Surrogate-model predictions

At the ML-r2SCAN+rVV10 level, the Y2BiO2(103)/V3B2(100) interface shows a work per unit area to separate the interface into two free surfaces of 2.29 J m⁻².
At the ML-r2SCAN+rVV10 level, the BaMoO3(100)/BaMoO4(001) interface (remark: this method failed a lab check: work of separation) shows a work per unit area to separate the interface into two free surfaces of 1.51 J m⁻².
At the ML-r2SCAN+rVV10 level, the PrPt2(111)/SrAg5(0001) interface shows a work per unit area to separate the interface into two free surfaces of 2.63 J m⁻².
According to ML-r2SCAN+rVV10, the Ti(10-10)/TaN(10-11) (P-62m) interface has a work per unit area to separate the interface into two free surfaces of 4.97 J m⁻².
According to ML-r2SCAN+rVV10, Pm-3m CsAu(110) on Pnma LaScO3(001) has a work per unit area to separate the interface into two free surfaces of 0.81 J m⁻².
At the ML-r2SCAN+rVV10 level, Pm-3m TlCl(100) on P63mc MgTe(11-20) shows a work per unit area to separate the interface into two free surfaces of 0.37 J m⁻².
At the ML-r2SCAN+rVV10 level, the FeSn(10-10)/IrO2(100) interface shows a work per unit area to separate the interface into two free surfaces of 2.98 J m⁻².
At the ML-r2SCAN+rVV10 level, the Mo(110)/ZrRh3(110) interface shows a work per unit area to separate the interface into two free surfaces of 4.98 J m⁻².
According to ML-r2SCAN+rVV10, the KDyS2(10-14)/LaOCl(001) interface has a work per unit area to separate the interface into two free surfaces of 0.6 J m⁻².
According to ML-r2SCAN+rVV10, the TaTe2(20-1)/Ni3B(010) interface has a work per unit area to separate the interface into two free surfaces of 1.94 J m⁻².
At the ML-r2SCAN+rVV10 level, P63/mmc Re(10-10) on P6/mmm NbAu2(10-10) shows a work per unit area to separate the interface into two free surfaces of 6.05 J m⁻².
At the ML-r2SCAN+rVV10 level, the W2C(101)/SrS(100) interface (remark: this method failed a lab check: work of separation) shows a work per unit area to separate the interface into two free surfaces of 1.23 J m⁻².